Predictions of a model fitted to DFT for known or invented materials (not calculations).

1. In$_{3}$Ga$_{6}$SiPd$_{2}$(100) slab (space group P4$_{1}$): ML-r2SCAN+rVV10 work function 4.4 eV